Estimates, from a fitted model

Columns: ML-estimated band gap [eV]; ML-estimated polycrystalline bulk modulus [GPa]; ML-estimated thermal conductivity λ [W/(m K)]
PrSeCl = 2.32, 65, 1.40
manganese barium lead oxide (Mn7Ba0.1Pb2.9O15) = 1.33, 124, 1.99
La2Ge2S7 = 2.71, 46.1, 1.13
CdLa4Sb4S = 0.47, 59, 1.17
ZrCaP3N7 = 3.64, 129, 5.5
SrLiB5O9 = 6.25, 55, 2.48
Cd3Ba2Se3O11 = 4.27, 47.1, 1.26
europium gallium tin telluride (Eu4Ga4SnTe12) = 0.87, 28.4, 0.78